Approximate values from a learned model for known or invented materials (not simulated directly).

triclinic AsP2O7 (P1, No. 1)
functional: ML-DFT-r2SCAN
predicted band gap: 3.08 eV

rhombohedral ScGd3S6 (R-3, No. 148)
functional: ML-DFT-r2SCAN
predicted band gap: 2.65 eV

trigonal AuRhGaAl6 (P-3m1, No. 164)
functional: ML-DFT-r2SCAN
predicted band gap: 0.00 eV

monoclinic NbHfTe4 (Cm, No. 8)
functional: ML-DFT-r2SCAN
predicted band gap: 0.00 eV

monoclinic ZnRhNiS3 (C2/m, No. 12)
functional: ML-DFT-r2SCAN
predicted band gap: 0.00 eV

orthorhombic Ir2In7O2 (Imm2, No. 44)
functional: ML-DFT-r2SCAN
predicted band gap: 0.00 eV

orthorhombic Ga3Au2Ni (Pmc21, No. 26)
functional: ML-DFT-r2SCAN
predicted band gap: 0.00 eV

orthorhombic MoScN3 (Pnma, No. 62)
functional: ML-TASK
predicted band gap: 1.34 eV